{"compound": "R-3c Ga2O3(01-12) on P212121 BaSiO3(001)", "method": "ML-r²SCAN+rVV10", "remark": "this method failed a lab check", "work of separation [J/m²]": 1.24}
{"compound": "Ho2Sn28HgMo7Ir7", "space_group": "P4mm", "method": "ML-DFT-r2SCAN", "plasma frequency [eV]": 1.73}
{"compound": "CsRbCdHfTe4", "space_group": "Fdd2", "method": "ML-evGW0", "predicted band gap [eV]": 3.55}
{"compound": "Ca3Ga5Sn10", "space_group": "C2/m", "method": "ML-DFT-r2SCAN", "formation energy [eV/atom]": -0.20}
{"compound": "nickel pyrovanadate", "space_group": "C2/c", "system": "Ni–V exchange defect, charge: 0", "method": "ML-DFT-r2SCAN", "energy to exchange two nearby atoms [eV]": 2.95}
{"compound": "BiMnSe2Br", "space_group": "Pnma", "system": "calculated at 300 K", "method": "ML-r²SCAN+rVV10", "isotopically pure lattice thermal conductivity [W/(m K)]": 1.07}
{"compound": "KTlCaCl4", "space_group": "I4mm", "method": "ML-DFT-HSE06", "predicted band gap [eV]": 5.37}
{"compound": "Ge0.53B0.47OxNy glass (N/(N+O) = 0.18)", "method": "ML-r²SCAN+rVV10", "remark": "a learned potential made the glass", "density [g/cm³]": 3.19}
{"compound": "glassy Co43B25Fe23Ta9", "method": "ML-DFT-r2SCAN", "remark": "a learned potential made the glass; the modulus is about 15% above a fully relaxed glass's", "Young's modulus [GPa]": 196}
{"compound": "strontium selenide", "space_group": "Fm-3m", "system": "interstitial hydrogen, growth conditions giving the lowest defect formation energy", "method": "ML-r²SCAN+rVV10 with HSE06 band edges", "remark": "further charges may be stable", "formation energy with Fermi level in mid gap [eV]": 2.09}
{"compound": "Sr5P3F", "space_group": "I4/mcm", "method": "ML-r²SCAN+rVV10", "shear modulus [GPa]": 28.9}
{"compound": "InAs0.1875P0.75Sb0.0625–In0.625Ga0.375As0.125P0.875 heterointerface (substrate: InP(110))", "method": "ML-HSE06 + SOC", "remark": "this method failed a lab check", "electron barrier from the first layer into the second [eV]": 0.03}
{"compound": "ErMo3", "space_group": "P4/n", "system": "(001) surface", "method": "ML-r²SCAN+rVV10", "surface energy [J/m2]": 2.11}
{"compound": "tin tetrafluoride", "space_group": "I4/mmm", "system": "oxygen replacing fluorine, growth conditions giving the lowest defect formation energy", "method": "ML-r²SCAN+rVV10 with HSE06 band edges", "remark": "further charges may be stable", "formation energy with Fermi level in mid gap [eV]": 2.01}
{"compound": "YZn3/O-terminated diamond (001)", "method": "ML-r²SCAN with HSE06 band edges", "remark": "this method failed a lab check", "electron barrier [eV]": 3.68}
{"compound": "AuAl2 on α-Ga2O3(0001)", "method": "ML-r²SCAN with HSE06 band edges", "remark": "this method failed a lab check", "electron barrier [eV]": 0.06}
{"compound": "InAs0.3125P0.6875/In0.6875Ga0.3125As on GaSb(001)", "method": "ML-HSE06 + SOC", "remark": "this method failed a lab check", "hole barrier from the first layer into the second [eV]": -0.25}
{"compound": "hexagonal ZnO (11-20)/cubic GaAs (110) junction", "method": "ML-r²SCAN+rVV10 with HSE06 band edges", "valence offset (film less substrate) [eV]": -2.07}
{"compound": "P63mc CdS(11-20) on Fd-3m Si(111)", "method": "ML-r²SCAN+rVV10 with HSE06 band edges", "valence offset (film less substrate) [eV]": -1.49}
{"compound": "Zn2SnSiP4", "space_group": "I-4", "system": "Rh on Zn's site", "method": "ML-DFT-HSE06", "remark": "further charges may be stable", "transition level above valence band (+1/0) [eV]": 0.55}
{"compound": "Ca3Pd", "space_group": "Cmcm", "method": "ML-r²SCAN+rVV10", "predicted band gap [eV]": 0.00}
{"compound": "a-SiO2/a-HfO2 interface with Lu–U oxide interlayer (cation ratio 50:50)", "method": "ML-DFT-r2SCAN", "remark": "a learned potential made the glass; this method failed a lab check; the HfO2 is largely crystalline", "threshold shift [V]": -0.103}
{"compound": "cubic K2SnCl6 (100)/hexagonal Hf2S (10-12) interface", "method": "ML-r²SCAN+rVV10", "remark": "this method failed a lab check", "work of separation [J/m²]": 1.60}
{"compound": "a-SnO2/InAs interface", "method": "ML-r²SCAN with hybrid band edges", "remark": "a learned potential made the glass; this method failed a lab check", "electron barrier [eV]": 0.10}
{"compound": "Sr5Ge3 on AlN(0001)", "method": "ML-DFT-r2SCAN", "interface energy [J/m²]": 1.62}
{"compound": "C16H13N3", "space_group": "Cmc2_1", "method": "ML-GW (G0W0 from r²SCAN)", "predicted band gap [eV]": 4.68}
{"compound": "YGe/6H-SiC (0001)", "method": "ML-DFT-r2SCAN", "interface energy [J/m²]": 1.85}
{"compound": "amorphous Ni82B10Cr8", "method": "ML-DFT-r2SCAN", "remark": "a learned potential made the glass", "density [g/cm³]": 8.52}
{"compound": "ordered Al3.5Ga0.5Fe5Tc", "space_group": "Pmmm", "method": "ML-DFT-r2SCAN", "shear modulus [GPa]": 73}
{"compound": "Hf2Cl6O2", "space_group": "P2_12_12_1", "method": "ML-r²SCAN+rVV10", "shear modulus [GPa]": 12.2}
{"compound": "Sm2S2Ni", "space_group": "Immm", "method": "ML-DFT-r2SCAN", "shear modulus [GPa]": 48.1}
{"compound": "TlNi2GeVO7", "space_group": "R-3", "method": "ML-r²SCAN+U", "remark": "without LO-TO splitting", "highest zone-center phonon frequency [cm-1]": 847}